Machine-learning estimates, not calculations

Q: What does ML-predicted r2SCAN+rVV10 give for TiW(110) [bcc (110)]/FeAl6(100)?
A: The work of separation is 3.8 J/m².

Task: estimate the ML-predicted r2SCAN+rVV10 result for Mo3Si(100)/tetragonal MoO2(001).
Answer: work of separation 3.4 J/m²

Task: estimate the ML-predicted r2SCAN+rVV10 result for Ni3Si(110)/ScSe(100).
Answer: work of separation 2.5 J/m²

Task: estimate the ML-predicted r2SCAN+rVV10 result for KBiS2(10-14)/cubic GeTe(100).
Answer: work of separation 0.7 J/m²

Q: What does ML-predicted r2SCAN+rVV10 give for AuSn4(010)/ScB2(10-11)?
A: The work of separation is 1.8 J/m².

Task: estimate the ML-predicted r2SCAN+rVV10 result for SrMg(110)/Nb(111).
Answer: work of separation 2.1 J/m²

Q: What does ML-predicted r2SCAN+rVV10 give for WSi2(001)/Bi2GeTe4(0001) (remark: this method failed a lab check: work of separation)?
A: The work of separation is 0.6 J/m².

Q: What does ML-predicted r2SCAN+rVV10 give for P212121 ZnO2H2(001) on Pnma SrCaSi(100)?
A: The work of separation is 2.2 J/m².

Task: estimate the ML-predicted r2SCAN+rVV10 result for rhombohedral MoS2(0001)/BaMg2P2(0001).
Answer: work of separation 0.4 J/m²

Task: estimate the ML-predicted r2SCAN+rVV10 result for TiW(110) [bcc (110)]/TaAs(001).
Answer: work of separation 4.8 J/m²

Q: What does ML-predicted r2SCAN+rVV10 give for FeCo(110)/Fe(100)?
A: The work of separation is 4.7 J/m².

Q: What does ML-predicted r2SCAN+rVV10 give for Fddd TiGe2(010) on R-3 CaPtF6(01-12) (remark: this method failed a lab check: work of separation)?
A: The work of separation is 1.6 J/m².

Task: estimate the ML-predicted r2SCAN+rVV10 result for TaO2(100)/Rb2Se(110) (remark: this method failed a lab check: work of separation).
Answer: work of separation 0.7 J/m²

Task: estimate the ML-predicted r2SCAN+rVV10 result for Os(10-11)/Ta2AlC(0001).
Answer: work of separation 6.9 J/m²

Q: What does ML-predicted r2SCAN+rVV10 give for Ti(10-10)/Zr2N2S(0001) (remark: this method failed a lab check: work of separation)?
A: The work of separation is 3.9 J/m².

Task: estimate the ML-predicted r2SCAN+rVV10 result for MoB2(10-14)/ScTe(10-11).
Answer: work of separation 2.2 J/m²